A fitted model's guesses for real and hypothetical materials.

In0.1875Ga0.8125As/In0.0625Al0.9375As on InAs(001)
functional: ML-HSE06 + spin-orbit coupling
remark: this method failed a lab check
VBM of In0.1875Ga0.8125As relative to In0.0625Al0.9375As: 0.45 eV